Surrogate-model predictions

ML-HSE06 run on monoclinic HfO2 (P21/c), Ta_Hf-Be_i pair finished: binding energy, neutral complex from neutral partners = 0.41 eV
ML-HSE06 run on wurtzite GaN, complex of an As atom occupying a N site and a Ta_Ga substitution finished: binding energy in the neutral charge state = 0.45 eV
ML-HSE06 run on corundum (Al2O3), one Sb atom in place of a host Al atom and Li substituting for Al on neighbouring sites finished: stabilization energy of the pair in Li_Al(-2) + Sb_Al(+2) → Li_Al–Sb_Al(0) = 2.12 eV
estimated HSE06 run on β-Ga2O3, nearest-neighbour pair of an extra Mn atom between lattice sites and Ca substituting for Ga finished: binding energy (positive if they attract) (Ca_Ga(-1) + Mn_i(+1) → Ca_Ga–Mn_i(0)) = 0.64 eV
ML-estimated HSE06 run on alpha-quartz SiO2 (P3221), single Na atom replacing Si paired with the Ge-on-Si substitution at nearest-neighbour distance finished: binding energy of the neutral pair = 0.54 eV
ML-predicted HSE06 run on 3C-SiC, vanadium at an interstitial site next to a Sb dopant on a C site finished: pairing energy (energy released on pairing) for Sb(C)[+] + vanadium(i)[0] + e⁻ → (Sb(C)–vanadium(i))[0] = 0.38 eV
ML-estimated HSE06 run on diamond cubic Si, Ag_Si-O_i pair finished: charge-conserving binding energy for Ag_Si(0) + O_i(0) → Ag_Si–O_i(0) = 0.5 eV